Properties predicted by machine learning (not calculations).

Crystal; Space group; Method; Remark; Maximum zone-center phonon frequency (no LO-TO splitting) [cm^-1]
Ir15PtTa6; #143; ML-r2SCAN; without LO-TO splitting; 225
BCuHgSe3; #4; ML-HSE06; without LO-TO splitting; 718
Te3Y2; #148; ML-r2SCAN+rVV10; without LO-TO splitting; 191
KMnO4Sr; #19; ML-r2SCAN+U; without LO-TO splitting; 855
O25PTa9; #5; ML-r2SCAN; without LO-TO splitting; 1085
TiScO2; R-3m; ML-r2SCAN; without LO-TO splitting; 536
ZnPtIrO6; P-31c; ML-r2SCAN; without LO-TO splitting; 683
Li5O6Re; #30; ML-r2SCAN; without LO-TO splitting; 848
Ta3Nb3Cu2N2; Pm-3m; ML-r2SCAN; without LO-TO splitting; 583
Lu3O6Sc; #206; ML-r2SCAN+U; without LO-TO splitting; 624
GdO8Se2Tl; #9; ML-r2SCAN; without LO-TO splitting; 935
Ba3Gd6Mn2CdO15; R-3; ML-r2SCAN+U; without LO-TO splitting; 595
Ga12Ge16Hf5Pd13Sc3; #216; ML-r2SCAN; without LO-TO splitting; 270
Hf2O5Zn; #63; ML-r2SCAN+U; without LO-TO splitting; 767
As3LaSr3; #148; ML-r2SCAN+rVV10; without LO-TO splitting; 177
OSZn2; #121; ML-r2SCAN; without LO-TO splitting; 460